Within an ML model of the study of a defect (r2SCAN, against HSE06's band edges), an interstitial H atom (H_i) in N7Sr5W2 [P-1] (remark: further charges may be stable) is found to have a formation energy of the defect with the Fermi level at mid-gap, under growth conditions that favour it of 0.82 eV.
Within ML-PBEsol, the SiTi3 (110) surface [P42/n] is found to have a surface energy σ of 2.12 J m-2.
the AlBaC (01-15) surface [R-3m] was studied in ML-r2SCAN+rVV10, where its vacuum work function equals 2.51 eV.
Within ML-r2SCAN, AgN4Na3O12 [R32] is found to have an effective hole mass of 16.2 m_e.
amorphous P57Hf28Ga15 oxide was studied in ML-r2SCAN+rVV10 (remark: a learned potential made the glass), where its ΔE_form equals -2.75 eV per atom.
Within ML-r2SCAN, Ag3Fe19La6TaV [I4/mmm] is found to have a formation enthalpy of 0.10 eV per atom.
Within ML-r2SCAN, the 6H-SiC(0001)–Hf5Si3 interface is found to have an areal energy density of the interface of 1.80 J m-2.
Within ML-r2SCAN, a-Ni38Si56P6 (remark: a learned potential made the glass; the modulus is about 15% above a fully relaxed glass's) is found to have a Young's modulus of elasticity of 131 GPa.
Ir3Rh on amorphous Al2O3 was studied in ML-r2SCAN (remark: a learned potential made the glass; this method failed a lab check), where its Φ_m,eff equals 4.95 eV.
Within an ML model of the study of adsorption in HSE06 (starting from r2SCAN+rVV10's structures), the Ag3ScSe4 (001) surface [C2/m] is found to have a hybrid-DFT (HSE06) adsorption energy for *S of 0.40 eV.
AlCu3Pd12 [P4/mmm] was studied in ML-r2SCAN, where its plasma frequency equals 5.23 eV.
Within ML-r2SCAN, the a-SiO2/a-HfO2 interface with Pb–B oxide interlayer (cation ratio 75:25) (remark: a learned potential made the glass; this method failed a lab check; the HfO2 is largely crystalline) is found to have a change in threshold voltage of -0.856 V.